Task: estimate the ML-r²SCAN+rVV10 result for CdSnTe (Cm).
Answer: magnetization M 0.000 Bohr magnetons per atom

Q: What does ML-r²SCAN give for CoOs3Mo4 (R3)?
A: The magnetization M is 0.001 Bohr magnetons per atom.

Q: What does ML-r²SCANh give for Nd$_{7}$AlNb$_{8}$O$_{32}$ (Cm) (remark: 4f moments left out)?
A: The magnetization M is 0.000 Bohr magnetons per atom.

Task: estimate the ML-r²SCAN result for Hf2Ti19Al39 (Pmmm).
Answer: magnetization M 0.000 Bohr magnetons per atom

Q: What does ML-r²SCAN+rVV10 give for Ca$_{4}$Bi$_{3}$Sb (Pm$\bar{3}$m)?
A: The magnetization M is 0.000 Bohr magnetons per atom.

Q: What does ML-r²SCAN give for Pr2Ni12In7 (P-6) (remark: 4f moments left out)?
A: The magnetization M is 0.001 Bohr magnetons per atom.

Task: estimate the ML-r²SCAN result for CuMnCr$_{4}$Se$_{8}$ (F$\bar{4}$3m).
Answer: magnetization M 1.140 Bohr magnetons per atom

Task: estimate the ML-r²SCAN+rVV10 result for ScWSe$_{2}$O$_{4}$ (P1).
Answer: magnetization M 0.000 Bohr magnetons per atom